Estimates for ideal, clean interfaces

Crystal & Method & Ideal work of separation [J m-2] \\
\hline
RbLaO2 (0001) covered by Dy2O2Te (101) & ML-predicted r2SCAN+rVV10 & 0.64 \\